Compound; Space group; Functional; Result
La2CuSn3; P2/c; ML-r²SCAN; interband ε2 (5 eV) 8.33
Sc6Sn3As2Te; C2/m; ML-r²SCAN; volume 23.4 Å³ per atom
Ta4Nb2V3O18; P-42m; ML-r2SCAN+U; hydrostatic bulk modulus 197 GPa
Ga16Co16Pb7C; P63/mmc; ML-r²SCAN; Debye temperature of the mean phonon frequency 328 K